cubic ZrN(100) contact to trigonal MgI$_2$(0001) | ML-r2SCAN+rVV10 with HSE06 band edges (remark: this method failed a lab check) | Φ$_{Bn}$: 0.0 eV
cubic Fe$_3$Al(110) contact to tetragonal AgTaF$_6$(001) | ML-r2SCAN+rVV10 with HSE06 band edges (remark: this method failed a lab check) | Φ$_{Bn}$: 1.8 eV
trigonal Ta$_2$C(10$\bar{1}$0) contact to orthorhombic GeS(100) | ML-r2SCAN+rVV10 with HSE06 band edges (remark: this method failed a lab check) | Φ$_{Bn}$: 0.6 eV
cubic TiN(100) contact to tetragonal CuGaSe$_2$(110) | ML-r2SCAN+rVV10 with HSE06 band edges (remark: this method failed a lab check) | Φ$_{Bn}$: 0.6 eV
P-6m2 WC(10-10) on P-62m NiNaP(10-10) | ML-r2SCAN+rVV10 with HSE06 band edges (remark: this method failed a lab check) | Φ$_{Bn}$: 0.5 eV
cubic V$_3$Sb(100) contact to cubic Gd$_2$O$_3$(110) | ML-r2SCAN+rVV10 with HSE06 band edges (remark: this method failed a lab check; 4f levels left out) | Φ$_{Bn}$: 1.2 eV
orthorhombic W$_2$C(101) contact to cubic TbNiSb(110) | ML-r2SCAN+rVV10 with HSE06 band edges (remark: this method failed a lab check; 4f levels left out) | Φ$_{Bn}$: 0.2 eV
C2/m NbAs2(20-1) on P21/c Bi2O3(10-1) | ML-r2SCAN+rVV10 with HSE06 band edges (remark: this method failed a lab check) | Φ$_{Bn}$: 1.2 eV
cubic Al(111) contact to SiO$_2$(100) [I$\bar{4}$2d] | ML-r2SCAN+rVV10 with HSE06 band edges (remark: this method failed a lab check) | Φ$_{Bn}$: 2.9 eV
Fm-3m TiC(100) on P-43m Cu3TaS4(110), fit 3 | ML-r2SCAN+rVV10 with HSE06 band edges (remark: this method failed a lab check) | Φ$_{Bn}$: 1.8 eV
cubic HoMg(111) contact to cubic Rb$_2$O(100), fit 4 | ML-r2SCAN+rVV10 with HSE06 band edges (remark: this method failed a lab check; 4f levels left out) | Φ$_{Bn}$: 0.7 eV
cubic Au(111) contact to orthorhombic BiNbO$_4$(100) | ML-r2SCAN+rVV10 with HSE06 band edges (remark: this method failed a lab check) | Φ$_{Bn}$: 1.4 eV
W(100) [Im$\bar{3}$m] contact to rhombohedral TlBiS$_2$(10$\bar{1}$4) | ML-r2SCAN+rVV10 with HSE06 band edges (remark: this method failed a lab check) | Φ$_{Bn}$: -0.3 eV
cubic Au(111) contact to tetragonal InGaSb$_2$(100) [zincblende (110)] | ML-r2SCAN+rVV10 with HSE06 band edges (remark: this method failed a lab check) | Φ$_{Bn}$: 0.0 eV
cubic ThN(111) contact to cubic BAs(110) | ML-r2SCAN+rVV10 with HSE06 band edges (remark: this method failed a lab check) | Φ$_{Bn}$: 1.4 eV
orthorhombic NiB(010) contact to tetragonal La$_2$O$_2$Te(103) | ML-r2SCAN+rVV10 with HSE06 band edges (remark: this method failed a lab check) | Φ$_{Bn}$: 1.8 eV